- non-crystalline La2O3-SiO2-TiO2 (33.3 mol% SiO2 and 7.9 mol% TiO2, balance La2O3): an ML model of a learned potential mass per unit volume 5.47 g cm⁻³
- film of K(110) on MgTe(10-10): ML-r2SCAN+rVV10 with HSE06 band edges (remark: this method failed a lab check) φBn 0.65 eV
- Sc4OS5 (001) surface (C2/m), from the bulk band edges: ML-r2SCAN VBM depth below vacuum 6.48 eV
- non-crystalline Te49Se38Bi13: ML-r2SCAN+rVV10 (remark: a learned potential made the glass) density (d) 5.58 g cm⁻³
- SrAl2As2O7 (R32): ML-HSE06 estimated energy gap 5.66 eV
- Mo9W3S20O4 (Cmc2_1): ML-r2SCAN enthalpy of formation -1.14 eV/atom
- Pt (platinum) (Fm-3m), Sr as a dilute alloying solute: ML-r2SCAN solution energy relative to the elemental solute -0.43 eV
- Zn4Cu4GePd4Au3 (F-43m): ML-r2SCAN modulus of rigidity 24.9 GPa
- CaY9Al3N4 (P3), (0001) surface: ML-r2SCAN E_vac − EF 3.28 eV
- interface between Cu(111) and brookite-structured TiO2(001): ML-r2SCAN+rVV10 (remark: this method failed a lab check) separation work 0.97 J m-2
- LiSr2AlSn2 (101) surface (Ibam): ML-r2SCAN E_vac − EF 3.28 eV
- Ti6IrC4 (130) surface (Cmcm): ML-r2SCAN ΔE_CO* (r2SCAN) -2.77 eV
- C14H10MnN6O4 (Cc): ML-r2SCAN+rVV10 bulk elastic modulus 18.8 GPa
- BaCaB2O5 (P2_1/c): ML-r2SCAN (remark: without LO-TO splitting) highest optical phonon frequency at Γ 1432 cm^-1
- SrTl(100)/Cu2CdSiTe4(001) interface: ML-r2SCAN+rVV10 (remark: this method failed a lab check) ideal work of separation (W_sep) 1.55 J m-2
- Ag2LiBTe4 (I-42m), neutral Te-site vacancy, Te-rich limit: ML-r2SCAN+rVV10 defect formation energy 0.78 eV